Estimates, from a fitted model

For each compound: ML-estimated linear thermal expansion coefficient [10⁻⁶/K]; ML-estimated bulk modulus B [GPa]; ML-estimated formation enthalpy [eV per atom]; ML-estimated atomic volume Ω [Å³]; ML-estimated fusion temperature [K]
NiYb2O4, 9.0 150 -2.96 11.93 2200
NaBaKO2 (P21/c), 22.0 49 -2.03 19.22 1300
TlSn3C, 13.7 53 0.27 24.1 660
Na0.98Fe0.32Co0.68O2, 11.0 140 -1.66 9.98 1500
GaMoO6Rb3, 22.1 39 -2.13 18.09 1200
ZnNa4As2, 27.2 24 -0.51 27.1 1000
K3SrTa3Te10, 22.4 23 -0.81 33.7 1100
KTi2GaO6, 8.2 120 -2.87 12.65 1600
Nd0.34Y0.66, 11.2 38 -0.06 33.1 1400
Mg2Sn5, 17.8 42 -0.12 26.8 640
CoCe2O4, 12.2 130 -3.12 13.51 2100
Pb0.27Bi0.73, 20.9 39 -0.02 32.1 530
Ir3Eu4O12, 7.1 190 -2.28 12.36 1900
Te2Ga2Rh3 (R-3m), 12.2 90 -0.54 18.64 1300
Ga5NaS8, 10.9 38 -1.02 21.9 1200
SnAuMnFe, 15.1 110 -0.12 16.29 1200